compound, space group, case, theory, remark, trap level E_t − E_v (0/−) [eV]
RhAsSe, P213, C_As center, ML-HSE06, further charges may be stable, 0.4
RbHgSbSe3, P21/c, Sr_Rb center, ML-HSE06, further charges may be stable, 1.7